Compound  Symmetry  System  Theory  Remark  Result
(001)-oriented BaTaF₇ surface  P2₁/m  from the bulk band edges  ML-HSE06  -  ionisation energy 11.11 eV
La4C3  I-43d  -  ML-r2SCAN, quasi-harmonic to first order  -  α_V/3 at 300 K (r2SCAN) 11.4 10⁻⁶/K
SiPoO₄  P2/c  -  ML-r²SCAN  -  E_form -1.98 eV per atom
(211)-oriented Mg₃Zr₄Bi surface  Amm2  -  ML-r²SCAN  -  surface formation energy 1.15 J/m^2
BaCaSn2O6  Pmc21  (110) surface, from the bulk band edges  ML-HSE06  -  ionisation energy 6.77 eV
TlBaBiTeO6  P4/nmm  (102) surface, from the bulk band edges  ML-r²SCAN  -  ionisation energy 5.23 eV
two-layer AsSe₂  -  -  ML-r2SCAN+rVV10  this method failed a lab check  work of separation 0.303 J/m^2
CuAu(101) on KMgF3(110) (cubic perovskite structure)  -  -  ML-r2SCAN+rVV10  this method failed a lab check  work of separation 0.51 J/m^2
Ta4Ga4NiHg7N16  Pnma  at 300 K  ML-r²SCAN  -  lattice thermal conductivity κ_l in the absence of isotopic disorder 3.4 W/m·K
K₁₂LaCuBi₂F₁₇  P4mm  -  ML-HSE06  -  estimated band gap 1.04 eV
Nb₃Zn₂  P4/mbm  Zn/Nb site exchange, charge: 0  ML-r²SCAN  -  swap energy ΔE_swap for two nearby atoms 1.74 eV
ordered Ba₀.₈₇₅Sr₀.₁₂₅Mg₁.₂₅Zn₀.₇₅  R3̄m  -  ML-r2SCAN, quasi-harmonic to first order  -  α_V/3 at 300 K (r2SCAN) 21.6 10⁻⁶/K
Cd4BeTe5  I-4m2  -  ML-HSE06  -  estimated band gap 1.83 eV
cubic Laves phase NdMg₂(100) on top of tetragonal SrMoO₄(101)  -  -  ML-r2SCAN+rVV10 with HSE06 band edges  this method failed a lab check; 4f levels left out  electron Schottky barrier 0.32 eV
(101̄4)-oriented BaZn(CO₃)₂ surface  R3̄  from the bulk band edges  ML-HSE06  -  ionisation energy 7.14 eV
Ba2Mg2As4S7  Cmcm  (100) surface, from the bulk band edges  ML-HSE06  -  ionisation energy 5.13 eV
tetragonal TiAl₃(101) deposited on cubic BaSnO₃(100)  -  -  ML-r2SCAN+rVV10  this method failed a lab check  work of separation 3.11 J/m^2
(120)-oriented Zn₂InTi₂TaO₁₀ surface  Pbcm  -  ML-r²SCAN  -  ionisation energy 6.84 eV
ML PbI₂/Fe(110) interface  -  -  ML-r2SCAN+rVV10  -  unrelaxed separation energy per unit area 1.32 J/m^2
monolayer PbI2 on NbSe2  -  -  ML-r2SCAN+rVV10 with HSE06 band edges  this method failed a lab check  electron Schottky barrier 1.51 eV
glassy Sn₁₈.₂In₉.₄Si₇.₃O₆₅.₁  -  -  ML-r²SCAN  a learned potential made the glass  static relative permittivity ε_r 12.6
(001)-oriented W₂Ti₇O₁₅ surface  C2/m  -  ML-r²SCAN  -  workfunction 3.98 eV
Mg₂Zr₈Cr₇Ir₂Pt₂  F4̄3m  -  ML-r²SCAN  -  E_form -0.38 eV per atom
In₀.₁₂₅Ga₀.₈₇₅As₀.₁₈₇₅Sb₀.₈₁₂₅–In₀.₅Al₀.₅As₀.₇₅Sb₀.₂₅ heterointerface, pseudomorphic on In₀.₅Al₀.₅As₀.₇₅Sb₀.₂₅(001)  -  -  ML-HSE06 with spin–orbit coupling  this method failed a lab check  ΔE_v (first layer relative to the second layer) 0.63 eV